Estimated by a model fitted to DFT

Formula	Symmetry	System	Theory	Remark	(1-/2-) charge transition level below the CBM [eV]
o-HfO2	Pca2_1	B_{Hf}-W_{Hf} complex	ML-HSE06 hybrid DFT	shallow levels aren't counted	1.13